Estimates from a network trained on simulations (not simulated directly).

Rb2PaF7 (space group C2/c) | ML-r²SCAN + spin-orbit coupling | spin-splitting coefficient α for conduction electrons: 0.0000 eV Å
K2MgTeS (space group P3m1) | ML-r²SCAN + spin-orbit coupling | spin-splitting coefficient α for conduction electrons: 0.0930 eV Å
Lu2MgTe4 (space group Fm-3c) | ML-r²SCAN + spin-orbit coupling | spin-splitting coefficient α for conduction electrons: 0.0000 eV Å
MgSb$_{2}$I$_{2}$ (space group P$\bar{3}$m1) | ML-r²SCAN + spin-orbit coupling | spin-splitting coefficient α for conduction electrons: 0.0000 eV Å
NaSr$_{3}$InO$_{6}$ (space group R$\bar{3}$c) | ML-r²SCAN + spin-orbit coupling | spin-splitting coefficient α for conduction electrons: 0.0000 eV Å
RbNaReH9 (space group Pnma) | ML-r²SCAN + spin-orbit coupling | spin-splitting coefficient α for conduction electrons: 0.0000 eV Å
K$_{2}$CuTe$_{2}$ (space group Immm) | ML-r²SCAN + spin-orbit coupling | spin-splitting coefficient α for conduction electrons: 0.0000 eV Å
Sr$_{3}$In$_{2}$O$_{5}$F$_{2}$ (space group I4/mmm) | ML-r²SCAN + spin-orbit coupling | spin-splitting coefficient α for conduction electrons: 0.0000 eV Å
Ba$_{3}$Sr$_{2}$MgSb$_{4}$ (space group Imm2) | ML-r²SCAN + spin-orbit coupling | spin-splitting coefficient α for conduction electrons: 0.1072 eV Å
Tl$_{2}$Zr$_{3}$OF$_{12}$ (space group R$\bar{3}$m) | ML-r²SCAN + spin-orbit coupling | spin-splitting coefficient α for conduction electrons: 0.0000 eV Å
triclinic MnC3NH8Br2 (space group #2) | ML-r²SCAN + spin-orbit coupling | spin-splitting coefficient α for conduction electrons: 0.0000 eV Å
CsRbCdH$_{3}$F (space group Immm) | ML-r²SCAN + spin-orbit coupling | spin-splitting coefficient α for conduction electrons: 0.0000 eV Å
PrSbF$_{8}$ (space group P2$_{1}$/m) | ML-r²SCAN + spin-orbit coupling | spin-splitting coefficient α for conduction electrons: 0.0000 eV Å
Fr2Zn3Sn2O6 (space group Immm) | ML-r²SCAN + spin-orbit coupling | spin-splitting coefficient α for conduction electrons: 0.0000 eV Å
K$_{2}$AgYSb$_{2}$ (space group Ibam) | ML-r²SCAN + spin-orbit coupling | spin-splitting coefficient α for conduction electrons: 0.0000 eV Å
Ge$_{2}$SeS (space group P3m1) | ML-r²SCAN + spin-orbit coupling | spin-splitting coefficient α for conduction electrons: 0.1760 eV Å
NbTe$_{2}$IBr (space group P$\bar{1}$) | ML-r²SCAN + spin-orbit coupling | spin-splitting coefficient α for conduction electrons: 0.0000 eV Å
Rb2K2ZrPo4 (space group Pnma) | ML-r²SCAN + spin-orbit coupling | spin-splitting coefficient α for conduction electrons: 0.0000 eV Å
CsRbKBi (space group F$\bar{4}$3m) | ML-r²SCAN + spin-orbit coupling | spin-splitting coefficient α for conduction electrons: 0.0499 eV Å
RaScS$_{2}$F (space group P4/mmm) | ML-r²SCAN + spin-orbit coupling | spin-splitting coefficient α for conduction electrons: 0.0000 eV Å
SrAsF$_{5}$ (space group Pbcm) | ML-r²SCAN + spin-orbit coupling | spin-splitting coefficient α for conduction electrons: 0.0000 eV Å
SeF$_{4}$ (space group C2/c) | ML-r²SCAN + spin-orbit coupling | spin-splitting coefficient α for conduction electrons: 0.0000 eV Å
CsNa$_{3}$U$_{4}$Mo$_{2}$O$_{20}$ (space group P$\bar{1}$) | ML-r²SCAN + spin-orbit coupling | spin-splitting coefficient α for conduction electrons: 0.0000 eV Å
Cs$_{3}$GaBi$_{2}$ (space group Ibam) | ML-r²SCAN + spin-orbit coupling | spin-splitting coefficient α for conduction electrons: 0.0000 eV Å